formula & space group & functional & result \\
\hline
Y2IrAgAl4 & Pmma & ML-r²SCAN & minimum unscreened plasma energy over polarizations 2.27 eV \\
film of tetragonal BaS$_3$ (100) on cubic AlSb (110) & - & ML-r2SCAN+rVV10 & minimum interfacial distance 2.22 Å \\
Sr$_3$FeMnO$_7$ & I4mm & ML-r2SCAN+U & Re ε$_r$ at 633 nm wavelength 5.3 \\
K$_3$GeF$_7$(100) surface & P4/mbm & ML-r²SCAN & mean in-plane tensile surface stress 0.11 N/m \\